Surrogate-model predictions

crystal, symmetry, case, theory, remark, result
zincite (zinc(II) oxide), -, N–Zn defect pair (N_O–Zn_O), ML-estimated hybrid DFT (HSE06), shallow levels aren't counted, transition level below conduction band (+3/+1) 1.23 eV
argutite (germania), -, C–C defect pair (C_O–C_O), estimated hybrid DFT (HSE06), shallow levels aren't counted, transition level below conduction band (+3/+2) 2.47 eV
α-Al2O3, R-3c, Zr on Al's site next to interstitial Cu, surrogate hybrid DFT (HSE06), shallow levels aren't counted, transition level below conduction band (+4/+3) 7.73 eV
2H-tungsten diselenide, -, Be–Nb defect pair (Be_W–Nb_W), surrogate hybrid DFT (HSE06), shallow levels aren't counted, transition level below conduction band (0/-1) 1.24 eV
low quartz (silicon dioxide), -, Cu–O defect pair (Cu_i–O_i), ML-estimated hybrid DFT (HSE06), shallow levels aren't counted, transition level below conduction band (0/-1) 3.84 eV
c-indium(III) oxide, -, O–Ti defect pair (O_In–Ti_In), ML-hybrid DFT (HSE06), shallow levels aren't counted, transition level below conduction band (+1/0) 0.69 eV
wurtzite AlN, P63mc, Mn on Al's site next to interstitial Li, ML-predicted hybrid DFT (HSE06), shallow levels aren't counted, transition level below conduction band (+1/0) 3.95 eV
3C-silicon carbide, -, Au–Au defect pair (Au_C–Au_Si), surrogate hybrid DFT (HSE06), shallow levels aren't counted, transition level below conduction band (0/-1) 0.97 eV
m-zirconium dioxide, -, Y–N defect pair (Y_Zr–N_i), estimated hybrid DFT (HSE06), shallow levels aren't counted, transition level below conduction band (+1/0) 3.02 eV
hexagonal lanthana, "P-3m1, no. 164", S–Cu defect pair (S_O–Cu_i), estimated hybrid DFT (HSE06), shallow levels aren't counted, transition level below conduction band (+1/-1) 0.84 eV
zinc-blende Si0.5Ge0.5, -, "Bi–vacancy defect pair (Bi_Si–Vac_Si), ordered alloy structure", ML-hybrid DFT (HSE06), shallow levels aren't counted, transition level below conduction band (+1/0) 0.94 eV
hafnia, "Pca21, no. 29", Ag–Nb defect pair (Ag_Hf–Nb_Hf), ML-predicted hybrid DFT (HSE06), shallow levels aren't counted, transition level below conduction band (-4/-5) 0.09 eV
zinc-blende ZnS, "F-43m, no. 216", Cl–N defect pair (Cl_i–N_i), ML-estimated hybrid DFT (HSE06), shallow levels aren't counted, transition level below conduction band (-1/-2) 1.38 eV
cubic scandia, "Ia-3, no. 206", Ga–Co defect pair (Ga_O–Co_i), ML-estimated hybrid DFT (HSE06), shallow levels aren't counted, transition level below conduction band (+8/+7) 5.23 eV
beta-silicon nitride, "P63/m, no. 176", Se–Cr defect pair (Se_N–Cr_i), ML-hybrid DFT (HSE06), shallow levels aren't counted, transition level below conduction band (+1/0) 1.64 eV
ceria (CeO2), Fm-3m, Fe on Ce's site next to a vacancy of O, ML-predicted hybrid DFT (HSE06), shallow levels aren't counted, transition level below conduction band (0/-1) 0.53 eV
beta-gallium(III) oxide, "C2/m, no. 12", Nb–Ti defect pair (Nb_Ga–Ti_Ga), ML-predicted hybrid DFT (HSE06), shallow levels aren't counted, transition level below conduction band (+2/+1) 1.09 eV
zinc-blende GaP, F-43m, N on P's site next to Ta on Ga's site, surrogate hybrid DFT (HSE06), shallow levels aren't counted, transition level below conduction band (+2/+1) 1.63 eV
rutile SnO2, P42/mnm, interstitial Co next to interstitial Li, estimated hybrid DFT (HSE06), shallow levels aren't counted, transition level below conduction band (+3/+2) 1.17 eV
c-silicon, -, P–Fe defect pair (P_Si–Fe_i), ML-predicted hybrid DFT (HSE06), shallow levels aren't counted, transition level below conduction band (+1/0) 0.02 eV
IGZO, "P2/m, no. 10", "K–Sr defect pair (K_In–Sr_Ga), ordered alloy structure", ML-predicted hybrid DFT (HSE06), shallow levels aren't counted, transition level below conduction band (-1/-2) 1.63 eV
tungstenite (tungsten disulphide), "P63/mmc, no. 194", Zn–Co defect pair (Zn_W–Co_i), surrogate hybrid DFT (HSE06), shallow levels aren't counted, transition level below conduction band (-1/-2) 0.77 eV
zinc-blende gallium(III) arsenide, "F-43m, no. 216", Ga–Sc defect pair (Ga_As–Sc_Ga), surrogate hybrid DFT (HSE06), shallow levels aren't counted, transition level below conduction band (0/-1) 0.77 eV
MgO, Fm-3m, Mn on Mg's site next to a vacancy of O, ML-estimated hybrid DFT (HSE06), shallow levels aren't counted, transition level below conduction band (+4/+3) 5.88 eV